Zr2GaPd [Amm2] was studied in ML-DFT-r2SCAN, where its elastic constant (C13) equals 98 GPa.
Within ML-DFT-r2SCAN, hexagonal Ca2In6O12Sr [P-6] is found to have an elastic constant (C33) of 295 GPa.